Estimates for ideal, clean interfaces

ML-r²SCAN+rVV10 run on Os(0001) in contact with SrF2(110) (fluorite type) (remark: this method failed a lab check: a work of adhesion's change between two substrates) finished: work of separation = 0.49 J/m2
ML-r²SCAN+rVV10 run on LaZn(110) covered by CuAu(101) finished: work of separation = 2.53 J/m2
ML-r²SCAN+rVV10 run on RbCl(100) covered by Cr3Si(111) (remark: this method failed a lab check: work of separation) finished: work of separation = 0.58 J/m2
ML-r²SCAN+rVV10 run on ZnSnP2(100) covered by ZnAl2Se4(100) finished: work of separation = 0.89 J/m2
ML-r²SCAN+rVV10 run on RbBr(110) covered by Ni3P(101) (remark: this method failed a lab check: work of separation) finished: work of separation = 0.51 J/m2
ML-r²SCAN+rVV10 run on Ba2ZnSb2(011) covered by PtSi(101) (remark: this method failed a lab check: work of separation) finished: work of separation = 1.8 J/m2
ML-r²SCAN+rVV10 run on ErMg(100) covered by NdMg2(100) finished: work of separation = 2 J/m2
ML-r²SCAN+rVV10 run on MgAu(110) covered by cubic TaN(100) finished: work of separation = 1.87 J/m2
ML-r²SCAN+rVV10 run on Pt3Sn(111) on Al-ended Ti2AlC(0001) (211 MAX structure) (remark: this method has passed no lab check, and failed one on pairs that react) finished: work of separation = 3.76 J/m2
ML-r²SCAN+rVV10 run on PtSi(100) covered by HfMo2(111) finished: work of separation = 4.62 J/m2
ML-r²SCAN+rVV10 run on P42/mnm MgTa2O6(100) on Fm-3m NaI(100) finished: work of separation = 0.5 J/m2
ML-r²SCAN+rVV10 run on K2SnCl6(111) covered by Co2FeAl(111) (remark: this method failed a lab check: work of separation) finished: work of separation = 1.27 J/m2
ML-r²SCAN+rVV10 run on R-3m PtCoO2(01-12) on P63/mmc Ho(0001) finished: work of separation = 4.35 J/m2
ML-r²SCAN+rVV10 run on XeF2(101) covered by ZnO(11-20) finished: work of separation = 0.53 J/m2
ML-r²SCAN+rVV10 run on Bi2Ru2O7(110) covered by TmTl(110) finished: work of separation = 3.79 J/m2
ML-r²SCAN+rVV10 run on R-3c Ni3C(01-12) on Pnma GdAlO3(110) (remark: this method failed a lab check: work of separation) finished: work of separation = 1.85 J/m2
ML-r²SCAN+rVV10 run on Ca2PI(10-14) covered by BaO(100) finished: work of separation = 0.59 J/m2
ML-r²SCAN+rVV10 run on P21/m HfSe3(001) on P63/mmc Na3Sb(0001) finished: work of separation = 0.57 J/m2
ML-r²SCAN+rVV10 run on Pm-3m HoRh(111) on R-3m NaHoS2(0001) (remark: this method failed a lab check: work of separation) finished: work of separation = 1.35 J/m2
ML-r²SCAN+rVV10 run on Be(0001) covered by BaAg5(0001) finished: work of separation = 2.25 J/m2
ML-r²SCAN+rVV10 run on I4/mcm Co2B(211) on R-3m KLaO2(10-14) (remark: this method failed a lab check: work of separation) finished: work of separation = 1.02 J/m2
ML-r²SCAN+rVV10 run on HfH2(101) covered by Ru2B3(10-10) finished: work of separation = 3.79 J/m2
ML-r²SCAN+rVV10 run on Pt(110) covered by Cr2AlC(0001) finished: work of separation = 5.5 J/m2
ML-r²SCAN+rVV10 run on SnO2(100) covered by Y3Ge4(001) (remark: this method failed a lab check: work of separation) finished: work of separation = 2.25 J/m2